Ba<sub>2</sub>B<sub>2</sub>O<sub>5</sub> on top of 4H-SiC; ML-r2SCAN with hybrid band edges (remark: a learned potential made the glass; this method failed a lab check); CBO (Ba<sub>2</sub>B<sub>2</sub>O<sub>5</sub> relative to 4H-SiC) 0.58 eV
ML ZrS<sub>2</sub>/NbSe<sub>2</sub> interface; ML-r2SCAN+rVV10; unrelaxed work of separation W<sub>sep</sub> 0.25 J m-2